Compound & Symmetry & Method & Elastic constant C13 [GPa] \\
\hline
Ca4Fe4Sn4CN & Cmme & ML-DFT-r2SCAN & 39 \\